Compound  Space group  Functional  Solar absorptance α_s (opaque) [%]
Ta3Zn  Cmcm, #63  ML-r²SCAN  39.2
BaCaCdZn2  Cmc21, #36  ML-r²SCAN+rVV10  33.9
Ti3Ru8  C2/m, #12  ML-r²SCAN  31.4
Rb6Sr5In9Ga6Au9  P4/mmm  ML-r²SCAN  44.5
Ca2Pd6P  Fm-3m, #225  ML-r²SCAN  46.1
NiAl4  C2/c, #15  ML-r²SCAN  30.8
Nb14V12Fe7NiPt10  R3m, #160  ML-r²SCAN  36.2
Ba3Al9Ge2  Immm, #71  ML-r²SCAN  36.8
Ge5W2  R-3m  ML-r²SCAN  45.3
Li6Mn3Ge3MoPd3N7  R32  ML-r²SCAN  55.6
Hf5TaSi4  P4/m, #83  ML-r²SCAN  47.6
V6Te2Se  C2/m, #12  ML-r²SCAN  48.3
Cr4PbSi  P4/mmm, #123  ML-r²SCAN  48.3
Fe4Cu16AgSb3  Pmmm, #47  ML-r²SCAN  33.8
Ta2W3Mo4  P-3m1, #164  ML-r²SCAN  35.8
Mg4AsN2  I-42d, #122  ML-r²SCAN  65.6
Sn6AsO3Se2  C2/m  ML-r²SCAN+rVV10  54.1
ScPd6Zn5  Cmmm, #65  ML-r²SCAN  38.4
ErCoAl4  Cmcm  ML-r²SCAN  39.8
Ca2Pd4Ge3Al  P-4m2, #115  ML-r²SCAN  29.6
Mg8In2Ga6Bi3  P2/m, #10  ML-r²SCAN  21.6
Li3Sc12Ni6SnPd  Im-3  ML-r²SCAN  45.3
La2Ag3GaAl4  P-4m2, #115  ML-r²SCAN  40.7
Co5Zr3  I-4m2, #119  ML-r²SCAN  41.3
CaAu6Sb2  Pmn21, #31  ML-r²SCAN  40.0
TiMn7Zn15Si7  P6/mmm, #191  ML-r²SCAN  44.5
Sc4Cu3Ag  P4/mmm, #123  ML-r²SCAN  40.2
Ba4CN  P2/m, #10  ML-r²SCAN+rVV10  68.4
La2Pd6Te  Fm-3m, #225  ML-r²SCAN  50.6
BaPdPtGa2  P4/nmm, #129  ML-r²SCAN  35.5
Ti2BZn  P4/mmm, #123  ML-r²SCAN  47.8
V6CrAl2  Immm  ML-r²SCAN  40.6